P63/mmc Sm(0001) on Im-3m W(100) / ML-r²SCAN+rVV10 (remark: this method failed a lab check) / W$_{sep}$: 3.79 J m⁻²
NaCl-type DyBi, (1 0 0) surface plane / ML-r²SCAN+rVV10 / work function: 4.04 eV
LaFe9Si2Ir (space group R3) / ML-DFT-r2SCAN / intrinsic resistivity at 300 K: 58 μΩ cm
Ga$_{6}$MoO$_{12}$ (space group Cm) / ML-DFT-r2SCAN / predicted bandgap energy: 2.62 eV
RbBiS$_{2}$ (space group R$\bar{3}$m), (10$\bar{1}$1) surface plane / ML-r²SCAN+rVV10 / specific surface energy: 0.44 J m⁻²
a-Si–Al–Ta–O–N (13.5 at.% Si, 12.1 at.% Al, 9 at.% Ta, 60.8 at.% O and 4.6 at.% N) / ML-r²SCAN+rVV10 (remark: a learned potential made the glass) / mass density: 4.23 g/cm³
TaBO$_{4}$ (100) (I4$_{1}$/amd) on top of PbTiO$_{3}$ (100) (P4mm) / ML-r²SCAN+rVV10 (remark: this method failed a lab check) / W$_{sep}$: 1.46 J m⁻²
Ba$_{3}$Ac$_{2}$Ir$_{3}$Rh$_{6}$O$_{21}$ (space group C2/m) / ML-LAK / predicted bandgap energy: 0.00 eV
YInFe$_{5}$Ni (space group I4/mmm) / ML-DFT-HSE06 / predicted bandgap energy: 0.00 eV
NaTaO$_{3}$ (space group R$\bar{3}$c) / ML-r²SCANh (remark: without LO-TO splitting) / highest phonon wavenumber at q = 0 (without LO–TO splitting): 952 cm⁻¹
AgBS2 (space group I-42d), Ag migration by the interstitial mechanism, charge: 1, path: the easiest / ML-HSE06 on a learned potential's paths / migration barrier: 0.03 eV
GeBPO$_{5}$ (space group P2$_{1}$2$_{1}$2$_{1}$) / ML-DFT-HSE06 / predicted bandgap energy: 5.86 eV
Ca3Ga2P4 (space group Pnnm) / ML-r²SCAN and r²SCAN+rVV10 / ε$_{inf}$: 8.8
Sm$_{3}$Ga$_{2}$O$_{2}$Br (space group I$\bar{4}$m2) / ML-r²SCAN+rVV10 (remark: 4f levels left out) / predicted bandgap energy: 0.00 eV
SrMg$_{2}$Zn (space group Cmcm) / ML-DFT-r2SCAN / ΔE$_{f}$: -0.14 eV per atom
Zr2Co2Cu (space group Immm) / ML-DFT-r2SCAN / predicted bandgap energy: 0.00 eV